Machine-learned estimates follow: all values approximate what the named method would give, and none is a calculation or measurement. Some random noise has been added.

The entry for wurtzite-structured AlN(11$\bar{2}$0) coated with Li(110), with zirconium at 3.7 atoms per nm² at the boundary (remark: this method failed its lab check) records the ML-predicted r²SCAN+rVV10 film-substrate work of separation (including relaxation, with the impurity remaining on the surface where it is more stable) as about 2.2 J m⁻².
Property: relaxed film-substrate work of separation; system: an overlayer of Co(0001) on HfO$_2$(001) (tetragonal zirconia type) with 0.54 ML of manganese at the buried interface (remark: this method failed a lab check: a work of adhesion's change between two substrates); ML-predicted r²SCAN+rVV10 value: 1.60 J m⁻².
For Ga(010) deposited over 3.8e14 atoms/cm² of nitrogen on bixbyite-structured Y$_2$O$_3$(110) (remark: this method failed a lab check: a work of adhesion's change between two substrates), the relaxed separation energy per unit area expected from ML-predicted r²SCAN+rVV10 is about 1.8 J m⁻².
Modelling Au(111) deposited over a sheet density of 6.9e14 chlorine atoms per cm² on rock salt-structured KCl(001) (remark: this method failed a lab check: a work of adhesion's change between two substrates) with ML-predicted r²SCAN+rVV10, one finds that the work of adhesion (energy per area to part the interface into relaxed surfaces, leaving the impurity where the energy is lower) is 0.5 J m⁻².
Property: relaxed work of separation (impurity left on the energetically preferred surface); system: an interface holding 8.3e14 atoms/cm² of hydrogen between Ir(111) and O-terminated delafossite-structured PtCoO$_2$(0001) (remark: not checked against measurements); ML-predicted DFT-r2SCAN value: 0.4 J m⁻².
The impurity-modified work of separation obtained with ML-predicted DFT-r2SCAN for W(110) on orthorhombic perovskite-structured CaZrO$_3$(001) with fluorine at 8.7 atoms per nm² trapped beneath the film (remark: not checked against measurements) is 1.9 J m⁻².
Method: ML-predicted DFT-r2SCAN; property: relaxed work of adhesion; structure: the TiN(001)-on-Mo-terminated A15-structured Mo$_3$Si(110) interface carrying chlorine at 0.17 monolayer coverage (remark: not checked against measurements); value: about 0.13 J m⁻².
For the work of separation (relaxed separated slabs minus the joined interface, per unit area, with the impurity on its preferred side) of Pd(111) on tugarinovite-structured MoO$_2$(100) with 12.2 atoms/nm² of fluorine where the two meet (remark: this method has passed no lab check, and failed one on pairs that react), ML-predicted r²SCAN+rVV10 yields 0.5 J m⁻².
As for the interface between Ba(110) and Co2Si-structured Ni$_2$Si(100) containing sulfur at an areal density of 6.8 nm^-2 (remark: this method has passed no lab check, and failed one on pairs that react), the relaxed separation work (lower of the values for leaving the impurity on the film or on the substrate) with ML-predicted r²SCAN+rVV10 comes out at 1.95 J m⁻².
The ML-predicted DFT-r2SCAN functional places the relaxed work of separation for Cu(111) on aluminium diboride-structured MgB$_2$(10$\bar{1}$1) with 3.0e14 atoms/cm² of boron where the two meet (remark: not checked against measurements) at 2.5 J m⁻².
For the work of separation (relaxed separated slabs minus the joined interface, per unit area, with the impurity on its preferred side) for Sb(0001) bonded to TaN-terminated TaN(11$\bar{2}$1) (ε-TaN type) with 8.6 atoms of hydrogen per square nanometre in between (remark: not checked against measurements), the ML-predicted DFT-r2SCAN value is 0.6 J m⁻².
The ML-predicted r²SCAN+rVV10 value of the work of separation (relaxed separated slabs minus the joined interface, per unit area, with the impurity on its preferred side) for CuAu(101) deposited over an amount of sulfur equivalent to 0.83 ML on Hf-terminated aluminium diboride-structured HfB$_2$(0001) (remark: this method has passed no lab check, and failed one on pairs that react) is 1.0 J m⁻².
Result for the Ag(111)/HfO$_2$(101) (tetragonal zirconia type) interface after the addition of 11.1 phosphorus atoms per square nanometre (remark: not checked against measurements), ML-predicted DFT-r2SCAN level, relaxed work of separation (cost per unit area of detaching the film, with the impurity on the more favourable face): 0.7 J m⁻².
Here the work of separation after relaxation for W-terminated tungsten carbide-structured WC(0001) coated with Sn(100), with 4.6 sulfur atoms per square nanometre at the boundary (remark: not checked against measurements) is given by ML-predicted DFT-r2SCAN as 0.9 J m⁻².
Within the ML-predicted r²SCAN+rVV10 approximation, the relaxed film-substrate work of separation for a film of Cu(111) on Ga$_2$O$_3$(010) (β-gallia type) with boron impurities at 1.0e15 cm⁻² at the interface (remark: this method failed a lab check: a work of adhesion's change between two substrates) takes the value 1.9 J m⁻².
